Machine-learning estimates, not calculations

Within ML-r2SCAN+rVV10, cubic LiTl(111) on cubic LaPt$_{2}$(111) is found to have a W$_{sep}$ of 1.89 J/m².
cubic ZrN(100) on cubic OsSi(100) was studied in ML-r2SCAN+rVV10 (remark: this method failed a lab check: work of separation), where its W$_{sep}$ equals 3.97 J/m².
cubic VH$_{2}$(110) on orthorhombic Pb$_{2}$OClF(010) was studied in ML-r2SCAN+rVV10 (remark: this method failed a lab check: work of separation), where its W$_{sep}$ equals 0.65 J/m².
Within ML-r2SCAN+rVV10, monoclinic TaSb$_{2}$(20$\bar{1}$) on orthorhombic BeSiN$_{2}$(100) (remark: this method failed a lab check: work of separation) is found to have a W$_{sep}$ of 1.48 J/m².